Properties predicted by machine learning for real and hypothetical materials (not first-principles results):

CaZr5Al3Au5 in I4/mmm by ML-r2SCAN -> ρ(300 K) 65 μΩ-cm
cubic Ge3Ni in #221 by ML-r2SCAN -> ρ(300 K) 15.0 μΩ-cm
tetragonal AgThSi3 in #107 by ML-PBEsol+SOC -> ρ(300 K) 29.8 μΩ-cm
TiPdP2 in Pnma by ML-r2SCAN -> ρ(300 K) 42.8 μΩ-cm
orthorhombic ZnZr4N in #74 by ML-r2SCAN -> ρ(300 K) 76 μΩ-cm
tetragonal palladium(I) oxide in #123 by ML-r2SCAN -> ρ(300 K) 27.6 μΩ-cm
orthorhombic BaSi6 in #63 by ML-r2SCAN -> ρ(300 K) 29.5 μΩ-cm
monoclinic Zn3Pt2Sc2 in #12 by ML-r2SCAN -> ρ(300 K) 25.7 μΩ-cm